Output of a DFT surrogate (not simulated directly).

Ir₂Mg₃Si (P2₁/c, #14), interstitial Mg (Mgᵢ) diffusion, path: the easiest by ML-r2SCAN on a learned potential's paths -> migration energy 0.36 eV
film of Hf₂Te(001) (C2/m) on Sr₃BiN(110) (Pm-3m) by ML-r2SCAN+rVV10 with HSE06 band edges (remark: this method failed a lab check) -> n-type barrier height 0.57 eV
Sr4HfZrO8 (Cmmm), (110) surface by ML-r2SCAN+rVV10 -> E_vac − E_VBM 4.66 eV
amorphous Ga₁₄Si₁₄S₇₂ (at.%) by ML-HSE06 hybrid DFT (remark: a learned potential made the glass) -> predicted energy gap excluding band tails 2.86 eV
monolayer PtS2 on Ni(111) by ML-r2SCAN+rVV10 with HSE06 band edges (remark: this method failed a lab check) -> n-type barrier height 1.24 eV
CsHf2P6W3N2 (I-4m2), (001) surface by ML-r2SCAN meta-GGA -> WF 1.48 eV
CoYO₃ (R3c, #161), temperature: 300 by ML-r2SCAN meta-GGA -> r2SCAN-BTE orientationally averaged lattice thermal conductivity at 300 K in the isotopically pure limit 10.1 W/(m·K)
Rh₅Sn (Cmmm, #65) by ML-r2SCAN meta-GGA -> bulk elastic modulus 240 GPa
Cr₄Ta (001) surface (I4/m, #87) by ML-r2SCAN meta-GGA -> WF 3.89 eV
HfTl/a-ZrO₂ stack, with 7 interfacial O atoms per nm² by ML-r2SCAN meta-GGA (remark: a learned potential made the glass) -> W_sep (unrelaxed) 3.81 J/m2
ZnPt₆Co (P4/mmm, #123) by ML-r2SCAN meta-GGA -> intraband plasma frequency 5.26 eV
monolayer InSe/NiTe₂ by ML-r2SCAN+rVV10 -> W_ad (unrelaxed) 0.27 J/m2